NiMo3O8 (P1) was studied in ML-r2SCAN+U (remark: without LO-TO splitting), where its top zone-centre optical mode equals 823 cm⁻¹.
Sr12GdY2Se18 (R-3c) was studied in ML-r²SCAN (remark: without LO-TO splitting), where its top zone-centre optical mode equals 212 cm⁻¹.
YGa3N4 (Pmn21) was studied in ML-r2SCAN+rVV10 (remark: without LO-TO splitting), where its top zone-centre optical mode equals 718 cm⁻¹.
Within ML-r2SCAN+rVV10, Ra2HfSe2S2 (I4/mmm, No. 139) (remark: without LO-TO splitting) is found to have a top zone-centre optical mode of 317 cm⁻¹.
Within ML-r²SCAN, ScNi2B2C (I4/mmm) (remark: without LO-TO splitting) is found to have a top zone-centre optical mode of 1333 cm⁻¹.
CaCoAgF6 (P42nm, No. 102) was studied in ML-r2SCAN+U (remark: without LO-TO splitting), where its top zone-centre optical mode equals 524 cm⁻¹.
AlPtN2 (Pmna, No. 53) was studied in ML-r²SCAN (remark: without LO-TO splitting), where its top zone-centre optical mode equals 850 cm⁻¹.
Zn3MoN4 (I-42m, No. 121) was studied in ML-r²SCAN (remark: without LO-TO splitting), where its top zone-centre optical mode equals 836 cm⁻¹.
Ag3CrF6 (P-4, No. 81) was studied in ML-r²SCAN (remark: without LO-TO splitting), where its top zone-centre optical mode equals 542 cm⁻¹.
Within ML-r2SCAN0, Ca3La8Mg3O18 (Pnma, No. 62) (remark: without LO-TO splitting) is found to have a top zone-centre optical mode of 682 cm⁻¹.
Within ML-r²SCAN, Li2CuTaS4 (P-42m) (remark: without LO-TO splitting) is found to have a top zone-centre optical mode of 453 cm⁻¹.
Within ML-r²SCAN, TlBrF (Pm, No. 6) (remark: without LO-TO splitting) is found to have a top zone-centre optical mode of 348 cm⁻¹.
Within ML-r2SCAN+rVV10, Ba3Ag2Cd2P4 (P-3m1, No. 164) (remark: without LO-TO splitting) is found to have a top zone-centre optical mode of 258 cm⁻¹.
Within ML-r²SCAN, Ba7Mg8AlF33 (P1, No. 1) (remark: without LO-TO splitting) is found to have a top zone-centre optical mode of 601 cm⁻¹.
Within ML-r2SCAN+U, VZn4O2F10 (P42/mnm, No. 136) (remark: without LO-TO splitting) is found to have a top zone-centre optical mode of 855 cm⁻¹.
Within ML-r2SCAN+U, Tl2Mn(H2Sb2O7)2·2H2O (P-1) (remark: without LO-TO splitting) is found to have a top zone-centre optical mode of 3589 cm⁻¹.